Ti2TlAs3 in P-4m2, No. 115 | ML-DFT-r2SCAN | R at the reflectance dip 45.4 %
YSc6Zn8Ag7 in P4/mmm, No. 123 | ML-DFT-r2SCAN | R at the reflectance dip 42.6 %
MoZn2In in P4/mmm, No. 123 | ML-DFT-r2SCAN | R at the reflectance dip 39.0 %
Er2Cu3Si in Pmm2, No. 25 | ML-DFT-r2SCAN | R at the reflectance dip 33.6 %
Hf2RhGa in P4/mmm, No. 123 | ML-DFT-r2SCAN | R at the reflectance dip 45.5 %
Ni20Ag3B6 in Fm-3m, No. 225 | ML-DFT-r2SCAN | R at the reflectance dip 46.3 %
Sc4ZrAu5 in P4/mmm, No. 123 | ML-DFT-r2SCAN | R at the reflectance dip 28.1 %
Y8ScIn3Cu6Au2 in P4/mbm, No. 127 | ML-DFT-r2SCAN | R at the reflectance dip 43.5 %
CaTa3S6 in P6_3/mcm, No. 193 | ML-DFT-r2SCAN | R at the reflectance dip 26.1 %
Zn3Sn2O2 in R-3m, No. 166 | ML-DFT-r2SCAN | R at the reflectance dip 47.4 %
CeTi2Ga in P4/mmm, No. 123 | ML-DFT-r2SCAN | R at the reflectance dip 53.4 %
Sr3Rh4Cd12 in P6_3/mmc, No. 194 | ML-DFT-r2SCAN | R at the reflectance dip 49.3 %
Y3Cu4P4F2 in I4/mmm | ML-DFT-r2SCAN | R at the reflectance dip 38.1 %
LaBe in Imma, No. 74 | ML-DFT-r2SCAN | R at the reflectance dip 59.2 %
Dy6Zn23 in Fm-3m, No. 225 | ML-DFT-r2SCAN | R at the reflectance dip 56.0 %
Au5Cu6Sr in Immm, No. 71 | ML-DFT-r2SCAN | R at the reflectance dip 51.4 %
Dy3Ti2Ni2Te10 in R3m | ML-DFT-r2SCAN | R at the reflectance dip 33.7 %
Sc6TiO12 in R-3 | ML-DFT-r2SCAN | R at the reflectance dip 6.3 %
Co2IrSn in F-43m | ML-DFT-r2SCAN | R at the reflectance dip 41.1 %
Lu5Ba4Sn in P4/mmm, No. 123 | ML-DFT-r2SCAN | R at the reflectance dip 41.7 %
LaMg4Zn8 in I4/mmm, No. 139 | ML-DFT-r2SCAN | R at the reflectance dip 69.9 %
LiCo2B2Ru in C222, No. 21 | ML-DFT-r2SCAN | R at the reflectance dip 46.3 %
LaV6Sn4Ir7Pt4 in P4/mmm, No. 123 | ML-DFT-r2SCAN | R at the reflectance dip 52.7 %
BaPtRh2 in Cmcm | ML-DFT-r2SCAN | R at the reflectance dip 49.0 %